Crystal & Symmetry & System & Theory & Remark & (0/+1) thermodynamic transition level above the valence band edge [eV] \\
\hline
aluminium tetraoxycarbide & Cmc2₁, orthorhombic & chlorine incorporated on the oxygen sublattice (Cl_O) & ML-r2SCAN with HSE06 band edges & further charges may be stable & 4.55 \\
Sc4In2Te3O18 & P2/c & interstitial H & ML-HSE06 & further charges may be stable & 3.60 \\
PbZnO₃ & R3̄, rhombohedral & missing lead atom (v_Pb) & ML-r2SCAN with HSE06 band edges & further charges may be stable & 1.42 \\
AgNiVO4 & P4122 & Fe on Ni's site & ML-r2SCAN with HSE06 band edges & further charges may be stable & 1.93 \\
In₂C₃O₁₀ & P2₁/c, monoclinic & chlorine incorporated on the oxygen sublattice (Cl_O) & ML-HSE06 & further charges may be stable & 3.45 \\
C₁₃H₁₃BrO₃ & Cc, monoclinic & native hydrogen interstitial (Hᵢ) & ML-HSE06 & further charges may be stable & 1.92 \\
Li7TaO6 & R3 & F on O's site & ML-HSE06 & further charges may be stable & 5.23 \\
mercury(II) telluride & F4̄3m, cubic & native mercury interstitial (Hgᵢ) & ML-r2SCAN with HSE06 band edges & further charges may be stable & 0.19 \\
Sr₄Sb₆O₁₉ & I23, cubic & missing oxygen atom (v_O) & ML-DD-RSH-CAM & further charges may be stable & 4.48 \\
Li4Y3BiS8 & R-3m & Ni on Bi's site & ML-r2SCAN+rVV10 with HSE06 band edges & further charges may be stable & 0.53 \\
AgNaB₂O₆ & I4₁/amd, tetragonal & phosphorus incorporated on the oxygen sublattice (P_O) & ML-r2SCAN with HSE06 band edges & further charges may be stable & 1.63 \\
ordered Cd₀.₅Zn₀.₅S & P4̄m2, tetragonal & sulfur-on-cadmium antisite defect (S_Cd) & ML-r2SCAN with HSE06 band edges & further charges may be stable & 0.69 \\